Values estimated by a neural network for known or invented materials (not simulated directly)

We ran ML-PBEsol on the (221) facet of HfMg₇Al₄Co₄ (P4/mbm, #127) and found that its surface energy is 1.30 J/m2.

When Au₃Fe on a-SiO₂ is calculated with ML-r2SCAN (remark: a learned potential made the glass; this method failed a lab check), the WF_eff is 4.68 eV.

We ran ML-r2SCAN with HSE06 band edges on a vacant Li site in Li₉Tl₃Ga₆H₄C₈O₂₄ (Pc, #7) (under the most favorable growth conditions for the defect) (remark: further charges may be stable) and found that its defect formation energy at mid-gap is 0.40 eV.

We ran ML-HSE06 on the (311̄) facet of Sr₆Te₂SeSO₂ (C2/m, #12) (from the bulk band edges) and found that its valence band maximum below the vacuum level is 4.38 eV.